Learned estimates of DFT results for real and hypothetical materials (not first-principles results).

C2/c V2Se9(110) on Pmmm KAuO2(011)
functional: ML-r2SCAN+rVV10
remark: this method failed a lab check
W_sep: 0.46 J m⁻²

GeO₂(100) [P4₂/mnm]/SrCaSn(001) [Pnma]
functional: ML-r2SCAN+rVV10
remark: this method failed a lab check
W_sep: 1.71 J m⁻²

MoB₂(101̄4) [R3̄m]/TaN(101̄0) [P6̄2m]
functional: ML-r2SCAN+rVV10
remark: this method failed a lab check
W_sep: 4.07 J m⁻²

TaC(100) [Fm3̄m]/InGaSb₂(100) [P4̄m2] [zincblende (110)]
functional: ML-r2SCAN+rVV10
remark: this method failed a lab check
W_sep: 0.87 J m⁻²

RbSmO₂(0001) [R3̄m]/MnO₂(100) [P4₂/mnm]
functional: ML-r2SCAN+rVV10
remark: this method failed a lab check
W_sep: 0.76 J m⁻²

BaGeO₃(001) [P2₁2₁2₁]/AlInN₂(100) [Pmc2₁] [wurtzite (11-20)]
functional: ML-r2SCAN+rVV10
remark: this method failed a lab check
W_sep: 1.44 J m⁻²

Bi₂O₂Se(101) [I4/mmm]/FeSi(100) [P2₁3]
functional: ML-r2SCAN+rVV10
remark: this method failed a lab check
W_sep: 1.50 J m⁻²

Co₂B(101) [I4/mcm]/SrSnO₃(001) [Pnma]
functional: ML-r2SCAN+rVV10
remark: this method failed a lab check
W_sep: 2.25 J m⁻²

Nb₂AlC(0001) [P6₃/mmc]/Si(100) [Fd3̄m]
functional: ML-r2SCAN+rVV10
remark: this method failed a lab check
W_sep: 3.94 J m⁻²

Fm-3m KBr(110) on R-3c Al2O3(01-12), fit 2
functional: ML-r2SCAN+rVV10
remark: this method failed a lab check
W_sep: 0.46 J m⁻²

Fd-3m Ge(100) on Fm-3m Fe3Si(100), fit 2
functional: ML-r2SCAN+rVV10
remark: this method failed a lab check
W_sep: 3.23 J m⁻²

BaTiO₃(100) [Amm2]/CoF₂(110) [P4₂/mnm]
functional: ML-r2SCAN+rVV10
remark: this method failed a lab check
W_sep: 1.27 J m⁻²

Ti₅Si₄(001) [P4₁2₁2]/ZnGa₂O₄(100) [Fd3̄m], fit 2
functional: ML-r2SCAN+rVV10
remark: this method failed a lab check
W_sep: 3.40 J m⁻²

ScPd₃(100) [Pm3̄m]/Nb₃Ge(100) [Pm3̄n]
functional: ML-r2SCAN+rVV10
remark: this method failed a lab check
W_sep: 4.08 J m⁻²

CdS(111)A [F4̄3m]/ScTaS₄(010) [P2/c]
functional: ML-r2SCAN+rVV10
remark: this method failed a lab check
W_sep: 0.47 J m⁻²

Bi₂Te₂Se(0001) [R3̄m]/AlAs(110) [F4̄3m]
functional: ML-r2SCAN+rVV10
remark: this method failed a lab check
W_sep: 0.24 J m⁻²

Fm-3m Pt(100) on P-31m BaSb2O6(10-12)
functional: ML-r2SCAN+rVV10
remark: this method failed a lab check
W_sep: 1.43 J m⁻²

In(101) [I4/mmm]/NbP(103) [I4₁md]
functional: ML-r2SCAN+rVV10
remark: this method failed a lab check
W_sep: 1.50 J m⁻²

SiSe₂(100) [Ibam]/GeO₂(101̄0) [P3₁21]
functional: ML-r2SCAN+rVV10
remark: this method failed a lab check
W_sep: 0.40 J m⁻²

P21/m HfTe3(001) on F-43m AlP(110)
functional: ML-r2SCAN+rVV10
remark: this method failed a lab check
W_sep: 0.32 J m⁻²

Pm(0001) [P6₃/mmc]/GdSb(100) [Fm3̄m]
functional: ML-r2SCAN+rVV10
remark: this method failed a lab check
W_sep: 1.75 J m⁻²

MoSi₂(001) [I4/mmm]/YGa₂(0001) [P6/mmm]
functional: ML-r2SCAN+rVV10
remark: this method failed a lab check
W_sep: 3.27 J m⁻²

LaYO₃(110) [Pnma]/MgIn₂S₄(100) [Fd3̄m]
functional: ML-r2SCAN+rVV10
remark: this method failed a lab check
W_sep: 1.43 J m⁻²

Ge(110) [Fd3̄m]/AgCuS(010) [Cmcm], fit 2
functional: ML-r2SCAN+rVV10
remark: this method failed a lab check
W_sep: 1.29 J m⁻²